Surrogate-model predictions for possibly hypothetical materials

ML-DFT-r2SCAN run on MoNi12Cu3 in P4/mmm, (102) surface finished: workfunction = 4.87 eV
ML-DFT-r2SCAN run on MgHfZr4N6 in R-3m, (0001) surface finished: workfunction = 3.51 eV
ML-DFT-r2SCAN run on ScPtAl(001) in Pnma finished: workfunction = 3.51 eV
ML-DFT-r2SCAN run on Nb3Sn (niobium-three-tin) in Pm-3n, (110)-oriented surface finished: workfunction = 4.22 eV
ML-DFT-r2SCAN run on TaNb(100) in P4/nmm finished: workfunction = 3.72 eV
ML-DFT-r2SCAN run on CuIrTeO6(001) in P4_2/mcm finished: workfunction = 6.00 eV
ML-r²SCAN+rVV10 run on ZnGeTe(100) in P2_13 finished: workfunction = 4.55 eV
ML-DFT-r2SCAN run on Y5PtIn4(112) in P4/mmm finished: workfunction = 3.48 eV